P-4m2 InGaP2(100) [zincblende (110)] on Pm-3m TbHg(100) | ML-r2SCAN+rVV10 (remark: this method failed a lab check) | work of separation 2.59 J/m²
Bi2Sn2O7 (110) [Fd-3m] on a MoTe2 (0001) [P63/mmc] substrate, fit 2 | ML-r2SCAN+rVV10 (remark: this method failed a lab check) | work of separation 0.26 J/m²
IrO2 (100) [P42/mnm] on a CaS (100) [Fm-3m] substrate | ML-r2SCAN+rVV10 (remark: this method failed a lab check) | work of separation 1.28 J/m²
YPtSb (110) [F-43m] on a Bi2O2Se (103) [I4/mmm] substrate | ML-r2SCAN+rVV10 (remark: this method failed a lab check) | work of separation 1.37 J/m²
SiO2 (100) [P41212] on a Ca3BiN (100) [Pm-3m] substrate | ML-r2SCAN+rVV10 (remark: this method failed a lab check) | work of separation 2.83 J/m²
W5Si3 (101) [I4/mcm] on an YPO4 (110) [I41/amd] substrate | ML-r2SCAN+rVV10 (remark: this method failed a lab check) | work of separation 1.10 J/m²
Fm-3m BaF2(111) on Cmcm La3TaO7(110) | ML-r2SCAN+rVV10 (remark: this method failed a lab check) | work of separation 0.83 J/m²
YNiBi (100) [F-43m] on an AlInP2 (100) [P-4m2] [zincblende (110)] substrate, fit 4 | ML-r2SCAN+rVV10 (remark: this method failed a lab check) | work of separation 1.50 J/m²
Cs2S3 (110) [Cmc21] on a RbI (100) [Fm-3m] substrate | ML-r2SCAN+rVV10 (remark: this method failed a lab check) | work of separation 0.20 J/m²
CdAs2O6 (10-10) [P-31m] on a KCl (100) [Fm-3m] substrate | ML-r2SCAN+rVV10 (remark: this method failed a lab check) | work of separation 0.31 J/m²
P63/mmc PdTe(10-10) on P4/mmm TiAl(110) | ML-r2SCAN+rVV10 (remark: this method failed a lab check) | work of separation 2.26 J/m²
P63/mmc TaS2(0001) on Fm-3m MnS(100) | ML-r2SCAN+rVV10 (remark: this method failed a lab check) | work of separation 0.62 J/m²
SrSb2O6 (10-12) [P-31m] on a BiOF (001) [P4/nmm] substrate | ML-r2SCAN+rVV10 (remark: this method failed a lab check) | work of separation 0.78 J/m²
SrNbO3 (101) [Pnma] on an AgCuS (010) [Cmcm] substrate | ML-r2SCAN+rVV10 (remark: this method failed a lab check) | work of separation 1.56 J/m²
NdN (100) [Fm-3m] on a BiGaO3 (010) [Pcca] substrate | ML-r2SCAN+rVV10 (remark: this method failed a lab check) | work of separation 0.69 J/m²
CuBr (110) [F-43m] on a MgV2O6 (10-1) [C2/m] substrate | ML-r2SCAN+rVV10 (remark: this method failed a lab check) | work of separation 0.29 J/m²
CdSe (0001)A [P63mc] on a Sr3As4 (010) [Fdd2] substrate | ML-r2SCAN+rVV10 (remark: this method failed a lab check) | work of separation 0.90 J/m²
Pnma CaSnO3(001) on F-43m InSb(100) | ML-r2SCAN+rVV10 (remark: this method failed a lab check) | work of separation 0.93 J/m²
Nb (100) [Im-3m] on a Ba3CO5 (001) [I4/mcm] substrate | ML-r2SCAN+rVV10 (remark: this method failed a lab check) | work of separation 1.19 J/m²
Pd3S (111) [Cmcm] on a La2Hf2O7 (110) [Fd-3m] substrate | ML-r2SCAN+rVV10 (remark: this method failed a lab check) | work of separation 0.89 J/m²
PtTe2 (0001) [P-3m1] on a 4H SiC (10-10) substrate | ML-r2SCAN+rVV10 (remark: this method failed a lab check) | work of separation 1.18 J/m²
NbIr (101) [P4/mmm] on a NbP (001) [I41md] substrate | ML-r2SCAN+rVV10 (remark: this method failed a lab check) | work of separation 4.73 J/m²
Pnma HfSi(001) on P21/m Sc2S3(10-1) | ML-r2SCAN+rVV10 (remark: this method failed a lab check) | work of separation 1.13 J/m²
SnO2 (100) [P42/mnm] on a Rb2SnCl6 (111) [Fm-3m] substrate | ML-r2SCAN+rVV10 (remark: this method failed a lab check) | work of separation 0.28 J/m²
Ti (0001) [P63/mmc] on a Ge2Sb2Te5 (0001) [P-3m1] substrate, fit 2 | ML-r2SCAN+rVV10 (remark: this method failed a lab check) | work of separation 2.15 J/m²
Fm-3m Cu(100) on Fd-3m Ge(110), fit 2 | ML-r2SCAN+rVV10 (remark: this method failed a lab check) | work of separation 2.33 J/m²
In (101) [I4/mmm] on a MgB4 (101) [Pnma] substrate | ML-r2SCAN+rVV10 (remark: this method failed a lab check) | work of separation 1.59 J/m²
P42/mnm MgSb2O6(100) on Pm-3m BaSnO3(110) | ML-r2SCAN+rVV10 (remark: this method failed a lab check) | work of separation 2.57 J/m²
AlInAs2 (100) [P-4m2] [zincblende (110)] on a ZnSnSb2 (100) [I-42d] substrate | ML-r2SCAN+rVV10 (remark: this method failed a lab check) | work of separation 0.67 J/m²
ZrGeO4 (001) [I41/a] on a GeO2 (100) [P42/mnm] substrate | ML-r2SCAN+rVV10 (remark: this method failed a lab check) | work of separation 1.06 J/m²
Ta5N6 (10-12) [P63/mcm] on a PtIn2 (110) [Fm-3m] substrate | ML-r2SCAN+rVV10 (remark: this method failed a lab check) | work of separation 2.05 J/m²
P63/mmc Zr2N2S(0001) on 4H SiC(0001)A | ML-r2SCAN+rVV10 (remark: this method failed a lab check) | work of separation 3.75 J/m²